Surrogate-model predictions

Fm-3m Be2C(111) on Pnma PbCl2(001); ML-estimated r2SCAN+rVV10; ideal work of separation (W_sep): 0.4 J/m²
Fm-3m YP(100)/Fdd2 Sr3P4(100) junction; ML-estimated r2SCAN+rVV10 (remark: this method failed a lab check: work of separation); ideal work of separation (W_sep): 1.16 J/m²
F-43m ScPdSb(100)/F-43m ZnTe(100) junction; ML-estimated r2SCAN+rVV10; ideal work of separation (W_sep): 1.32 J/m²
P6222 TaGe2(10-11)/Fm-3m BaO(100) junction; ML-estimated r2SCAN+rVV10 (remark: this method failed a lab check: work of separation); ideal work of separation (W_sep): 0.86 J/m²
Pm-3m TiRe(110)/P63mc BeO(10-10) junction; ML-estimated r2SCAN+rVV10 (remark: this method failed a lab check: work of separation); ideal work of separation (W_sep): 1.75 J/m²
Immm Ti3B4(001)/Fdd2 PtF4(100) junction; ML-estimated r2SCAN+rVV10 (remark: this method failed a lab check: work of separation); ideal work of separation (W_sep): 4.65 J/m²
Pnnm CaBr2(110)/P21/c LaTaO4(001) junction; ML-estimated r2SCAN+rVV10; ideal work of separation (W_sep): 0.6 J/m²
Pm-3m Cu3Au(111) on Fm-3m LuS(100); ML-estimated r2SCAN+rVV10; ideal work of separation (W_sep): 1.98 J/m²
Fm-3m Ir(100)/P-3m1 La2O3(0001) junction; ML-estimated r2SCAN+rVV10 (remark: this method failed a lab check: work of separation); ideal work of separation (W_sep): 1.7 J/m²
R-3m Ti5Al2C3(0001)/I4/mcm Hf2Ge(112) junction; ML-estimated r2SCAN+rVV10; ideal work of separation (W_sep): 3.68 J/m²
Immm Rb2PtS2(011)/Fm-3m GeTe(110) junction; ML-estimated r2SCAN+rVV10; ideal work of separation (W_sep): 0.37 J/m²
Pmmn Cu3Sn(001)/Pnma CaSnO3(010) junction; ML-estimated r2SCAN+rVV10 (remark: this method failed a lab check: work of separation); ideal work of separation (W_sep): 1.02 J/m²